Estimates for ideal, clean interfaces

[surrogate r2SCAN+rVV10] Os(10-10) (P63/mmc) deposited on LaCu2(0001) (P6/mmm): work of separation W_sep = 3.94 J m-2
[surrogate r2SCAN+rVV10] CuSe2(010) (Pnnm) deposited on Ag2BaSnSe4(001) (I222) (remark: this method failed a lab check: work of separation): work of separation W_sep = 0.29 J m-2
[surrogate r2SCAN+rVV10] Li(110) on LaAlO3(10−10) (remark: this method failed a lab check: a work of adhesion's change between two substrates): work of separation W_sep = 1.22 J m-2
[surrogate r2SCAN+rVV10] Fd-3m Bi2Ru2O7(111) on Immm Li2PdO2(001) (remark: this method failed a lab check: work of separation): work of separation W_sep = 0.97 J m-2
[surrogate r2SCAN+rVV10] YPt3(110) (Pm-3m) deposited on PtSn(10-11) (P63/mmc): work of separation W_sep = 3.27 J m-2
[surrogate r2SCAN+rVV10] RbPrSe2(10-11) (R-3m) deposited on MgGeAs2(110) (I-42d): work of separation W_sep = 0.42 J m-2
[surrogate r2SCAN+rVV10] La2O2S(01-11) (P-3m1) deposited on ZnF2(100) (P42/mnm): work of separation W_sep = 0.83 J m-2
[surrogate r2SCAN+rVV10] PrMg(110) (Pm-3m) deposited on Li(110) (Im-3m): work of separation W_sep = 1.16 J m-2